Estimated by a model fitted to DFT

Pb (111) on Ir (111) / surrogate r2SCAN+rVV10 / W_sep 2.96 J/m²
Pm-3m NdZn(111) on Fm-3m Cu(110) / surrogate r2SCAN+rVV10 / W_sep 2.76 J/m²
Fm-3m MgO(100) on P-3m1 La2O2Se(01-11) / surrogate r2SCAN+rVV10 / W_sep 0.57 J/m²
TaGe₂ (0001) on MgGeAs₂ (001) / surrogate r2SCAN+rVV10 (remark: this method failed a lab check: work of separation) / W_sep 1.69 J/m²
cubic SrZrO₃ (110) on CuRhO₂ (011̄2) / surrogate r2SCAN+rVV10 / W_sep 1.85 J/m²
YSi (010) on YOF (011̄2) / surrogate r2SCAN+rVV10 (remark: this method failed a lab check: work of separation) / W_sep 1.06 J/m²
Cu₃Au (100) on Mo₂N (001) / surrogate r2SCAN+rVV10 / W_sep 3.1 J/m²
TbMg (110) on Ru (0001) / surrogate r2SCAN+rVV10 / W_sep 3.69 J/m²
RuO₂ (101) on ZrW₂ (110) / surrogate r2SCAN+rVV10 / W_sep 5.04 J/m²
IrO₂ (110) on W₂C (111) / surrogate r2SCAN+rVV10 / W_sep 4.18 J/m²
Al(001) on TiO2(101) (rutile structure) / surrogate r2SCAN+rVV10 (remark: this method failed a lab check: a work of adhesion's change between two substrates) / W_sep 1.36 J/m²
TiB (101) on Nb (110) / surrogate r2SCAN+rVV10 / W_sep 5.26 J/m²
SrCuAs (112̄0) on SrIn₂P₂ (0001) / surrogate r2SCAN+rVV10 / W_sep 1.69 J/m²
Ag(001) on TiAl-ended Ti3AlN(111) (antiperovskite structure) / surrogate r2SCAN+rVV10 (remark: this method has passed no lab check, and failed one on pairs that react) / W_sep 2.76 J/m²
TaMoN (001) on Pb (111) / surrogate r2SCAN+rVV10 / W_sep 1.14 J/m²
Ti₅Si₄ (001) on BiPO₄ (101̄0) / surrogate r2SCAN+rVV10 (remark: this method failed a lab check: work of separation) / W_sep 2.6 J/m²
VB₂ (101̄1) on IrGe₄ (0001) / surrogate r2SCAN+rVV10 / W_sep 2.34 J/m²
Si-terminated A15-type Mo₃Si (110) covered by Ru (0001) / surrogate r2SCAN+rVV10 (remark: this method has passed no lab check, and failed one on pairs that react) / W_sep 4.56 J/m²
TaAs₂ (201̄) on TiIr₃ (100) / surrogate r2SCAN+rVV10 / W_sep 3.7 J/m²
TiC (100) on BaAl₂Te₄ (100) / surrogate r2SCAN+rVV10 (remark: this method failed a lab check: work of separation) / W_sep 0.3 J/m²
I4/mmm MoSi2(110) on Cmcm ZrTe5(010) / surrogate r2SCAN+rVV10 / W_sep 0.9 J/m²
Al (111) on SrSnO₃ (010) / surrogate r2SCAN+rVV10 (remark: this method failed a lab check: work of separation) / W_sep 2.26 J/m²
Pm (0001) on GeS (100) / surrogate r2SCAN+rVV10 (remark: this method failed a lab check: work of separation) / W_sep 2.11 J/m²